Surrogate-model predictions

| Compound | Method | Remark | Work of separation [J m-2] |
|---|---|---|---|
| MAX-phase Ti2GaN(0001)/CsCl-type PrCd(111) stack | estimated r²SCAN+rVV10 | - | 2.66 |
| cubic CoAl(110)/tetragonal FePd(101) stack | estimated r²SCAN+rVV10 | - | 4.06 |
| Im-3m Nb(110) on Fm-3m KCl(100) | estimated r²SCAN+rVV10 | this method failed a lab check: work of separation | 0.37 |
| α-Ta(100)/monoclinic MnPS3(001) stack | estimated r²SCAN+rVV10 | this method failed a lab check: work of separation | 3.1 |
| P63/mmc Ho(0001) on Fd-3m NdMg2(111) | estimated r²SCAN+rVV10 | - | 2.41 |
| hexagonal ZnO(0001)A/layered antiperovskite Na4OI2(001) stack | estimated r²SCAN+rVV10 | - | 0.56 |
| Fm-3m GeTe(110) on I-42d MgGeP2(001) | estimated r²SCAN+rVV10 | - | 0.86 |
| hexagonal Cd(10-11)/cubic BN(110) stack | estimated r²SCAN+rVV10 | this method failed a lab check: work of separation | 0.55 |
| Hf(0001) bonded to VC(001) | estimated r²SCAN+rVV10 | this method has passed no lab check, and failed one on pairs that react | 4.25 |
| Pna21 MgGeN2(010) on Pna21 CdP2(100) | estimated r²SCAN+rVV10 | - | 1.38 |
| cubic Ge(100)/rhombohedral Th3N4(0001) stack | estimated r²SCAN+rVV10 | - | 1.26 |
| cubic SrO(100)/cubic CdF2(110) stack | estimated r²SCAN+rVV10 | - | 1.53 |